Machine-learned estimates follow: all values approximate what the named method would give, and none is a calculation or measurement. Some random noise has been added.

The short answer is that the ML-predicted HSE06 pair binding energy (neutral charge states, negative if unbound) for the nearest-neighbour configuration of a single Sr atom replacing Zn and one P atom in place of a host S atom in zinc-blende ZnS is 0.4 eV.
Method: ML-predicted r2SCAN; property: segregation energy (dopant energy at the best interface site minus that inside the semiconductor); structure: the ScGe (CrB type)/Si(110) interface with Ta at an interstitial site (remark: an idealized interface); value: -3.42 eV.
Method: ML-predicted HSE06; property: association energy (energy released on pairing, with all species neutral); structure: the Cr_Mo substitutional defect paired with one As atom in place of a host Mo atom at nearest-neighbour distance in bulk 2H-MoS2; value: 0.5 eV.
Turning to the first-neighbour pair formed by one Au atom in an interstitial position and P on the Hf sublattice in polar orthorhombic HfO2 (remark: all defects neutral), the ML-predicted HSE06 defect-pair binding energy amounts to 5.1 eV.
In this work, the dopant segregation energy (best interface site relative to the semiconductor interior, negative if the interface is preferred) for the Na_i defect at the SiGe(110) face beneath a layer of IrSi (remark: an idealized interface) at the ML-predicted r2SCAN level is -2.48 eV.
The table lists the ML-predicted r2SCAN segregation energy (minimum dopant energy over interface sites minus its energy within the semiconductor) for a single Mn interstitial placed at the RuZn3-on-Si(001) interface (remark: an idealized interface) as about -2.4 eV.
The predicted defect binding energy (pair and separate parts all uncharged, positive means bound) for a defect pair in Si with Ta at an interstitial site next to substitutional F on the Si site, using ML-predicted HSE06, is about 2.82 eV.
The ML-predicted HSE06 prediction for the binding energy of cuprite Cu2O containing W substituting for Cu and Mo at an interstitial site as nearest neighbours (remark: all defects neutral) is 2.9 eV.
Next is N occupying one O site directly beside one Cu atom in an interstitial position in wurtzite BeO, where ML-predicted HSE06 puts the binding energy (energy released when two neutral defects form a neutral pair) at 6.1 eV.
We report the ML-predicted HSE06 neutral binding energy (referenced to the two isolated neutral defects, positive if pairing is favoured) for a complex of Li on the Si sublattice and the Cr_Si substitutional defect at nearest-neighbour separation in SiGe as about 0.7 eV.
Based on ML-predicted r2SCAN, the relaxed interfacial work of separation for a film of Ag(001) on rutile-type MgF2(100) with a sheet density of 4.8e14 Mn atoms per cm² at the interface (remark: not checked against measurements) is estimated at 0.1 J/m2.
This section concerns H at a site normally held by O with a single Mo interstitial as its nearest neighbour in SnO2 (remark: all defects neutral), whose pair binding energy in ML-predicted HSE06 is 2.1 eV.
Our ML-predicted r2SCAN estimate of the interface segregation energy (lowest-energy interface site minus semiconductor bulk site) for Te on a host lattice site at the Ge(001) face beneath a layer of Y3Si5 (remark: an idealized interface) is -4.11 eV.
ML-predicted r2SCAN best-site segregation energy (interface minus semiconductor interior) for an interstitial Pd atom at the junction of La5Si3 and Si(001) (remark: an idealized interface): -1.9 eV.
